Estimates for ideal, clean interfaces

Formula	Method	Remark	Ideal work of separation (W_sep) [J m-2]
P6/mmm NdGa2(0001) on P-3m1 SrMg2N2(10-11)	ML-r2SCAN+rVV10	this method failed a lab check: work of separation	1.4
P4/mmm PdHg(110) on Pm-3m VIr3(110)	ML-r2SCAN+rVV10	-	3.1
Ca3WO6 (10-1) (P21/c) covered by V3Si (110) (Pm-3n)	ML-r2SCAN+rVV10	this method failed a lab check: work of separation	2.6
SrIn2O4 (001) (Pnma) covered by LaZn (100) (Pm-3m)	ML-r2SCAN+rVV10	this method failed a lab check: work of separation	2.2
P4/mmm NbIr(100) on F-43m CdS(110)	ML-r2SCAN+rVV10	this method failed a lab check: work of separation	2.1
Pnma Sr2Si(100) on P2/c ScTaO4(010)	ML-r2SCAN+rVV10	-	1
NaI (100) (Fm-3m) covered by Mo (100) (Im-3m)	ML-r2SCAN+rVV10	this method failed a lab check: work of separation	0.8
Fm-3m LiF(100) on F-43m BeTe(100)	ML-r2SCAN+rVV10	-	0.7
I4/mmm Pt2Si(112) on I4/mcm Mo5Si3(110)	ML-r2SCAN+rVV10	-	3.5
CaCN2 (01-12) (R-3m) covered by AuSn (0001) (P63/mmc)	ML-r2SCAN+rVV10	this method failed a lab check: work of separation	0.6
P-6m2 WC(10-10) on I23 Bi12GeO20(110)	ML-r2SCAN+rVV10	this method failed a lab check: work of separation	0.6
Fm-3m PbSe(111) on Pnma SrCO3(101)	ML-r2SCAN+rVV10	-	0.3
Fm-3m SrO(100) on Pnma BaCO3(101)	ML-r2SCAN+rVV10	-	0.5
TlBiTe2 (0001) (R-3m) covered by Ti2AlN (0001) (P63/mmc)	ML-r2SCAN+rVV10	this method failed a lab check: work of separation	1.4
Ca2Ta2O7 (100) (Fd-3m) covered by CaHCl (001) (P4/nmm)	ML-r2SCAN+rVV10	-	0.5
Ca (100) (Fm-3m) covered by CoSi2 (111) (Fm-3m)	ML-r2SCAN+rVV10	-	2.5